Learned estimates of DFT results (not calculations):

ML-r²SCAN+rVV10 with HSE06 band edges gives a β-Co(111) contact to LaBO3(101) (remark: this method failed a lab check) a φ_Bn of 3.09 eV.